formula	symmetry	functional	r.m.s. Fermi speed [×10⁵ m/s]
Fe₄Pt₄Au	R3̄m, no. 166	ML-r²SCAN	5.6
Tb₃MnAl₄GeB₇	Cmm2, no. 35	ML-r²SCAN	3.6
GaBi₈	P6/mmm, no. 191	ML-r²SCAN	9
MnBr₁₂Zn₃	P6̄, no. 174	ML-r²SCAN	1.4
Ba₁₃Ca₂YIn₁₀Au₄	I4/mmm, no. 139	ML-r²SCAN	2.7
Ti₄Ge₂CO	P3̄m1, no. 164	ML-r²SCAN	4.3
Ta₄W₂Mo₃	P3̄m1, no. 164	ML-r²SCAN	7.0
Cr2Te2ICl	Pmm2	ML-r²SCAN+rVV10	3.2
Nb₅Ni₄Zr₄	I4/m, no. 87	ML-r²SCAN	2.3
Al₂Zr₂B	Cmmm, no. 65	ML-r²SCAN	4.5
Ni₂SnGe	Pmmn, no. 59	ML-r²SCAN	7.0
Cu₅Ge₂O₇	P3̄1m, no. 162	ML-r²SCAN+rVV10	1.8
BaSrAg2	Fm-3m	ML-r²SCAN	5.5
BaSe2Rh	R-3m	ML-r²SCAN	3.2
ZnIn3Sn9Te3Pd8	R3m	ML-r²SCAN	6.8
Ti₂Zn₅Si	Pbam, no. 55	ML-r²SCAN	4.6
Ba₄MgZn₃	Pmm2, no. 25	ML-r²SCAN	3.3
Ta₃WSe₂S₆	Imm2, no. 44	ML-r²SCAN+rVV10	2.7
Ba₂AgZn₄Ga₃	P4̄m2, no. 115	ML-r²SCAN	5.9
Ti₅Ru₆In	P2/m, no. 10	ML-r²SCAN	5.1
Zr2MnIr	P4/mmm	ML-r²SCAN	4.1
Cu₄AuPt₅	C2/m, no. 12	ML-r²SCAN	5.0
Al2Zn2SbAs2	Pbcm	ML-r²SCAN	7.9
UPdMg₅	P4/mmm, no. 123	ML-r²SCAN	3.8
Ca₄AlZn	C2/c, no. 15	ML-r²SCAN	3.6
Sc₂ZrIr₂	P3̄m1, no. 164	ML-r²SCAN	5.0
Sc₄SiN₂Se	P6̄m2, no. 187	ML-r²SCAN	4.8
CoIrCuGe	F4̄3m, no. 216	ML-r²SCAN	6.4
UMn2Al2Sn	C2/m	ML-r²SCAN	2.4
ScZnBi₂	R3m, no. 160	ML-r²SCAN+rVV10	7.4
Sc₃Cr₁₄Sn₂₈O₈	Amm2, no. 38	ML-r²SCAN	3.5
Ba₂CaPd₂	P4/mbm, no. 127	ML-r²SCAN	3.5